Approximate values from a learned model for real and hypothetical materials (not simulated directly):

| compound | space group | case | method | median heat-carrier lifetime [ps] |
|---|---|---|---|---|
| NiSrBaN2 | Cm | at a temperature of 300 K | ML-r²SCAN | 10.6 |
| Sr15MgBeSe3S14 | P-1 | at 300 K | ML-r²SCAN | 17.0 |
| BaGd2Y3BiO11 | P-1 | at 300 K | ML-r²SCAN | 11.0 |
| MgGeO2 | P1 | at a temperature of 300 K | ML-r2SCAN+U | 11.7 |